Approximate values from a learned model for possibly hypothetical materials (not simulated directly).

ML-r2SCAN meta-GGA gives trigonal TaHfAs2 [#164] a bulk modulus B of 150 GPa.